Machine-learning estimates (not simulated directly)

At the ML-r2SCAN level, YBiAl2O6 (No. 44) shows a c_V(298 K) of 0.41 J g⁻¹ K⁻¹.
At the ML-r2SCAN level, PtSbPS4 (No. 12) shows a c_V(298 K) of 0.32 J g⁻¹ K⁻¹.
According to ML-r2SCAN, Li2Ba2UN5 (C2/m) has a c_V(298 K) of 0.34 J g⁻¹ K⁻¹.
At the ML-r2SCAN level, K2RbTl3Se6 (Pbca) shows a c_V(298 K) of 0.23 J g⁻¹ K⁻¹.
According to ML-r2SCAN, Ta2Mn3In2SnPd4Au6 (No. 156) has a c_V(298 K) of 0.18 J g⁻¹ K⁻¹.
At the ML-r2SCAN+rVV10 level, Sr4Ac3InH4Se12 (No. 11) shows a c_V(298 K) of 0.26 J g⁻¹ K⁻¹.
According to ML-r2SCAN, Nb3Ga2C (No. 213) has a c_V(298 K) of 0.30 J g⁻¹ K⁻¹.
At the ML-r2SCAN level, K2Cu(SeO4)Br2 (Pnma) shows a c_V(298 K) of 0.47 J g⁻¹ K⁻¹.